Estimated by a model fitted to DFT

Formula, Theory, Remark, Work of separation [J/m²]
TaIr3(100) covered by Cr5B3(001), ML-r²SCAN+rVV10, -, 6.63
PbSe(100) covered by MoP(0001), ML-r²SCAN+rVV10, this method failed a lab check: work of separation, 2.66
Cmcm ScSi(010) on Fd-3m SrPd2(110), ML-r²SCAN+rVV10, -, 2.79
Ta2N(0001) covered by Ti3O(0001), ML-r²SCAN+rVV10, -, 6.62